Surrogate-model predictions

When ferroelectric orthorhombic ZrO$_{2}$(100) with a WB(001) overlayer is calculated with surrogate r2SCAN+rVV10 (remark: this method failed a lab check: work of separation), the work of separation is 1.7 J/m².
We ran surrogate r2SCAN+rVV10 on In(101) with a Ru$_{7}$B$_{3}$(10$\bar{1}$0) overlayer and found that its work of separation is 2.9 J/m².
When Fe(110)/ReB$_{2}$(10$\bar{1}$0) is calculated with surrogate r2SCAN+rVV10 (remark: this method has passed no lab check, and failed one on pairs that react), the work of separation is 5 J/m².
When Tl(0001)/LaScO$_{3}$(001) is calculated with surrogate r2SCAN+rVV10 (remark: this method failed a lab check: a work of adhesion's change between two substrates), the work of separation is 0.6 J/m².